Estimates, from a fitted model

# ML-estimated atomic volume [Å³ per atom]; ML-estimated formation enthalpy [eV/at.]; ML-estimated Debye temperature [kelvin]
Tb₉Nb₃SiO₂₃ | 13.1, -3.60, 440
Mg₃Mo₂Ge₃S₁₂ | 20, -0.91, 330
Tl₃FeF₅ (#140) | 18.5, -1.99, 170
RbPr₅C₂Br₁₀ | 31, -1.88, 160
Cr1.8V1.2Ga | 13.3, -0.20, 470
YCu₂Bi₂Mn₂O₄ | 15.6, -1.52, 220
TcH₁₈P₂B₆Br₂ | 11.5, -0.21, 250
NdGa₃B₄Se₁₂ (#155) | 23, -0.68, 220
Rb2Te2(BrCl)3 | 34, -1.17, 130
EuGeIr2 (R-3m) | 18.3, -0.63, 200
HfSn₈Cl₆ | 28, -0.88, 180
Rb₂NaVO₄ | 17.7, -2.34, 280
manganese tetrafluoride | 12.4, -2.33, 310
Mo₃Cl₇ | 25, -1.08, 170
Zr10SeSb5 | 22, -0.92, 270
Cd₃Se₂O | 23, -0.88, 190
CuPS₂Br | 23, -0.43, 200
Ce5C2O9 | 14.8, -3.18, 360
Gd₂Rh₃Ga₉ | 16.9, -0.70, 310
Cs₂Fe₂As₂O₉ | 17.5, -1.77, 280
Li₂Tm₅Sb₉ | 25, -0.89, 220
Cr₃Pr₂Ge₅ | 18.3, -0.52, 290
NiH₈S₂N₆O₂ | 10.2, -0.17, 320
Li3Sr4As3Ag0.24H11.76O19 | 11.1, -1.82, 380
Li2EuGe3O8 | 12.7, -2.34, 410
Ti3Ga6Ni8 | 12.9, -0.47, 380
RbLi₀.₄W₁.₆O₆ (#227) | 14.9, -2.29, 270
CsDyAg2C2SO9 | 15.0, -1.76, 250
DyAuAs₂ (#129) | 20, -0.81, 230
NaBi3Se2WO12 | 14.9, -1.44, 250
Cs₄CuH₄S₄O₁₇ | 15.6, -1.67, 230
NiAg₂SnSe₄ | 24, -0.28, 170